Estimated by a model fitted to DFT

film of orthorhombic FeAl6(001) on tetragonal AlInAs2(112) [zincblende (110)] by surrogate r2SCAN+rVV10 (remark: this method failed a lab check: work of separation) => ideal work of separation 1.2 J/m²